compound, space group, case, functional, remark, result
ZnTa2N4, "P212121, No. 19", -, ML-TASK, -, estimated band gap 1.80 eV
Ag2CdSiTe3Se, Cm, -, ML-r2SCAN+rVV10, -, shear modulus μ 13.5 GPa
CaNbVO6, P-31c, -, ML-DFT (r2SCAN), -, m_e* 5.7 m₀
CaSmPt2, "Amm2, No. 38", -, ML-DFT (r2SCAN), -, incompressibility 86 GPa
Cm B4C(010) on P63/mmc Al5C3N(0001), -, -, ML-r2SCAN+rVV10, this method failed a lab check, work of separation per unit area 2.02 J/m²
GaNH3F3 (2L), -, -, ML-r2SCAN+rVV10, this method failed a lab check, separation energy per unit area 0.538 J/m²
Fe2Ti3PdSb3, P63/mcm, -, ML-DFT (PBEsol), -, shear modulus μ 44.8 GPa
(011) ScRh2Si2 surface, "P21/c, No. 14", -, ML-DFT (r2SCAN), -, work function φ 4.00 eV
C5H13NO, "P212121, No. 19", "chlorine-for-oxygen substitution, in the growth limit that most favours this defect", ML-r2SCAN with HSE06 band edges, further charges may be stable, defect formation energy with E_F halfway between the VBM and CBM 2.08 eV
Y3Al4Zn4Ga2Pt2, P4/mmm, -, ML-DFT (r2SCAN), -, estimated band gap 0.00 eV
LuN, F-43m, (110) surface, ML-DFT (r2SCAN), -, ionisation energy 3.21 eV
Tl6I5Cl, C2/m, -, ML-r2SCAN+rVV10, -, hole mass 0.41 m₀
Ni(C) alloy at 600 K, -, -, ML-DFT (r2SCAN), -, grain boundary segregation free energy -0.81 eV
(112) BaPdIn2Sn surface, "I4mm, No. 107", -, an ML model of the study of adsorption in HSE06+D4 (starting from r2SCAN+rVV10's structures), -, energy change on oxygen adsorption using the HSE06 hybrid functional with Grimme's D4 dispersion 0.11 eV
(100) Sr2YGaSnO3 surface, "P4/nmm, No. 129", -, ML-DFT (r2SCAN), -, specific surface energy 0.77 J/m²
SnS2(0001) with a Mg(0001) overlayer, -, -, ML-r2SCAN+rVV10, this method failed a lab check, work of separation per unit area 2.75 J/m²